Pd₃Te₂(110) [Cmcm]/AgLaOS(102) [P4/nmm] interface by ML-r²SCAN+rVV10 (remark: this method failed a lab check) => interface separation energy 1.04 J m⁻²
Sr3Ca3MgZnSn4 (space group Pmc21) by ML-r2SCAN meta-GGA => formation energy from the elements -0.70 eV per atom
InRu gate on ZrO₂ by ML-r2SCAN meta-GGA (remark: a learned potential made the glass; this method failed a lab check) => EWF 3.97 eV
Ti₃Ta₃Cs₄PoTe₆ (space group P3̄m1) by ML-r²SCAN+rVV10 => shear elastic modulus 18.6 GPa